Output of a DFT surrogate for materials that may not exist

Task: estimate the ML-DFT (r2SCAN) result for B2Cr2Lu in I4/mmm.
Answer: bulk modulus under hydrostatic loading 174 GPa

Q: What does ML-r2SCAN+rVV10 give for CuO6Sc2Te in Pnma?
A: The magnetization M is 0.000 μ_B/atom.

Task: estimate the ML-DFT (r2SCAN) result for NaS2Sc in P1.
Answer: energy separation ΔE to the next valence band 0.006 eV

Q: What does ML-DFT (r2SCAN) give for AgAsCs2I6 in Fm-3m?
A: The non-SOC r2SCAN band gap is 0.48 eV.